Estimated by a model fitted to DFT

| Compound | Functional | Remark | Work of separation [J m-2] |
|---|---|---|---|
| film of P4/mmm NbRu(101) on R-3m AgInO2(11-20) | estimated r2SCAN+rVV10 | this method failed a lab check: work of separation | 2.95 |
| Fm-3m ZrC(100) on I4/mmm BaO2(001) | estimated r2SCAN+rVV10 | this method failed a lab check: work of separation | 1.02 |
| film of P-31m InSiTe3(0001) on Fm-3m PbF2(111) | estimated r2SCAN+rVV10 | - | 0.33 |
| film of P6/mmm SrAg5(11-21) on P63/m Nb3S4(10-10) | estimated r2SCAN+rVV10 | - | 1.39 |
| film of P21/c As2Se3(010) on P4/nmm LaCuOSe(100) | estimated r2SCAN+rVV10 | - | 0.5 |
| P63mc AlN(10-10) on P212121 GeF2(101) | estimated r2SCAN+rVV10 | - | 2.15 |
| R-3m Bi(01-12) on Im-3m Ta(110) | estimated r2SCAN+rVV10 | - | 2.61 |
| film of Im-3m V(100) on R-3m Cs2O(0001) | estimated r2SCAN+rVV10 | this method failed a lab check: work of separation | 0.51 |
| film of R-3m As(0001) on P42/mnm ZnF2(101) | estimated r2SCAN+rVV10 | this method failed a lab check: work of separation | 0.39 |
| Ir(111) on a ScB2(10−11) substrate | estimated r2SCAN+rVV10 | this method has passed no lab check, and failed one on pairs that react | 4.22 |
| R-3m PtCoO2(11-20) on R-3 ZnTiO3(0001) | estimated r2SCAN+rVV10 | this method failed a lab check: work of separation | 1.33 |
| film of Fm-3m VH2(110) on P63/mmc MoSe2(0001) | estimated r2SCAN+rVV10 | this method failed a lab check: work of separation | 1.06 |
| Fm-3m Ir2P(100) on Pm-3m YAg(100) | estimated r2SCAN+rVV10 | - | 4.83 |
| film of P63/mmc Ti2GaC(0001) on Pnma YAlO3(100) | estimated r2SCAN+rVV10 | this method failed a lab check: work of separation | 2.72 |
| film of I4/mcm Hf2Si(001) on I41md NbAs(101) | estimated r2SCAN+rVV10 | - | 3.79 |
| film of Pm-3n Cr3Si(111) on Fd-3m LaRu2(111) | estimated r2SCAN+rVV10 | - | 3.57 |
| film of Cmcm YGe(111) on P63mc CdSe(10-10) | estimated r2SCAN+rVV10 | this method failed a lab check: work of separation | 0.92 |
| film of P4/mbm V3B2(110) on P63/mmc K3Sb(0001) | estimated r2SCAN+rVV10 | this method failed a lab check: work of separation | 0.98 |
| film of Fm-3m Ni(100) on I41/amd TiO2(112) | estimated r2SCAN+rVV10 | this method failed a lab check: work of separation | 1.54 |
| film of Pm-3m NbO(110) on P21/m Nb2Se3(10-1) | estimated r2SCAN+rVV10 | - | 1.02 |
| film of C2/c Cu6Sn5(100) on F-43m LiZnP(110) | estimated r2SCAN+rVV10 | this method failed a lab check: work of separation | 1 |
| film of I4/mmm SrGa4(101) on Pm-3m SrMg(100) | estimated r2SCAN+rVV10 | - | 1.88 |
| film of Fd-3m LaNi2(110) on Pnma Ni2Si(001) | estimated r2SCAN+rVV10 | - | 3.89 |
| film of P63/mcm Sc5Si3(0001) on I4/mmm Gd2BiO2(101) | estimated r2SCAN+rVV10 | - | 2.27 |
| film of P42/n Hf3Ge(100) on Fm-3m CaO(100) | estimated r2SCAN+rVV10 | this method failed a lab check: work of separation | 1.15 |
| film of Cmcm YSi(010) on I41/amd Sn(101) | estimated r2SCAN+rVV10 | - | 1.67 |
| Cmcm LaRh(111) on I-42d CuInSe2(110) | estimated r2SCAN+rVV10 | this method failed a lab check: work of separation | 1.8 |
| film of P63/mmc V2GaC(0001) on Pm-3m LaSn3(111) | estimated r2SCAN+rVV10 | - | 3.19 |
| film of Pm-3m TbHg(111) on I-42d CuInTe2(001) | estimated r2SCAN+rVV10 | this method failed a lab check: work of separation | 2.32 |
| film of F-43m GaAs(110) on Cmc21 BaMgF4(010) | estimated r2SCAN+rVV10 | - | 0.59 |
| CuPd(110) on LiYF4(112) (scheelite structure) | estimated r2SCAN+rVV10 | this method failed a lab check: a work of adhesion's change between two substrates | 0.5 |
| film of P63/mmc Ti3SiC2(0001) on Fm-3m GeTe(111) | estimated r2SCAN+rVV10 | this method failed a lab check: work of separation | 3.05 |